Estimated by a model fitted to DFT

compound & space group & case & theory & remark & result \\
\hline
HfSiO4 & I41/amd & Mn_Hf substitution paired with a Se atom occupying an O site & ML-estimated HSE06 & shallow levels aren't counted & E(+2/+1) − E_VBM 1.33 eV \\
α-quartz SiO2 & - & N_O-P_O pair & ML-estimated HSE06 & shallow levels aren't counted & transition level above valence band (+3/+2) 0.44 eV \\
monoclinic ZrO2 & - & carbon on the oxygen site paired with iron at a zirconium site & estimated HSE06 & shallow levels aren't counted & +6/+5 ionization level above the VBM 0.24 eV \\
HfO2 & Pca21 & complex of Si in place of one O atom and W substituting for Hf & ML-HSE06 & shallow levels aren't counted & transition level above valence band (+2/0) 2.81 eV \\
MgO & Fm-3m & S atom occupying an O site next to a Cu interstitial & ML-estimated HSE06 & shallow levels aren't counted & position of the +3/+2 level above the VBM 0.36 eV \\
bixbyite Sc2O3 & - & Br_O-Ta_Sc complex & estimated HSE06 & shallow levels aren't counted & transition level above valence band (-2/-3) 5.69 eV \\
α-Al2O3 & - & complex of substitutional Cu on the Al sublattice and Mo replacing an Al atom & estimated HSE06 & shallow levels aren't counted & -2/-3 ionization level above the VBM 7.14 eV \\
α-quartz GeO2 & P3121 & complex of Ti replacing a Ge atom and a H_i interstitial & estimated HSE06 & shallow levels aren't counted & ε(+1/-1) above the valence band maximum 4.57 eV \\
wurtzite BeO & - & interstitial Li as a nearest neighbour of the Ba_Be substitutional defect & estimated HSE06 & shallow levels aren't counted & -1/-3 level, VBM-referenced 9.22 eV \\
β-Ga2O3 & - & S replacing an O atom paired with Y at a Ga site & ML-predicted HSE06 & shallow levels aren't counted & +2/0 charge-state transition energy above the VBM 1.71 eV \\
InGaZnO4 & P2/m & 1NN complex of the Ca-on-Ga substitution with P substituting for O, an ordered alloy & ML-predicted HSE06 & shallow levels aren't counted & ε(0/-1) referenced to the valence band edge 2.45 eV \\
zinc-blende GaAs & - & Ta_Ga-W_Ga pair & ML-estimated HSE06 & shallow levels aren't counted & transition level above valence band (+3/+2) 0.26 eV \\